According to ML-DD-RSH-CAM, a Br(S) center in triclinic As2S3 (arsenic trisulfide) (space group P-1, No. 2) (remark: further charges may be stable) has an ε(0/+) − E_v of 1.52 eV.
According to ML-DD-RSH-CAM, an Ag(i) center in tetragonal AgInSe2 (silver indium selenide) (space group I-42d, No. 122) (remark: further charges may be stable) has an ε(0/+) − E_v of 1.31 eV.
According to ML-r2SCAN with HSE06 band edges, a La(Ba) center in rhombohedral BaAl2O(BO3)2 (space group R32, No. 155) (remark: further charges may be stable) has an ε(0/+) − E_v of 5.61 eV.
At the ML-HSE06 level, a N(O) center in orthorhombic Zn2AlO2N (space group Cmc2_1, No. 36) (remark: further charges may be stable) shows an ε(0/+) − E_v of 0.32 eV.
At the ML-r2SCAN with HSE06 band edges level, Cl on O's site in Mg2ZnO3 (space group Cmc21) (remark: further charges may be stable) shows an ε(0/+) − E_v of 4.19 eV.
At the ML-r2SCAN with HSE06 band edges level, Tm on the K site in KMgF3 (space group P63/mmc) (remark: further charges may be stable; 4f levels left out) shows an ε(0/+) − E_v of 7.86 eV.
At the ML-DD-RSH-CAM level, Fe on Li's site in LiGdP2S6 (space group P-1) (remark: further charges may be stable) shows an ε(0/+) − E_v of 2.85 eV.
According to ML-HSE06, interstitial O in TiVO4 (space group Pm) (remark: further charges may be stable) has an ε(0/+) − E_v of 0.89 eV.